Estimates, from a fitted model

Table. ML-estimated melting point [K].
Si10Sn14 is 783
IrI₄ is 708
MnSbGaTe4 is 926
Eu₃Ga₄Pt₄ is 1440
TbScS3 is 1742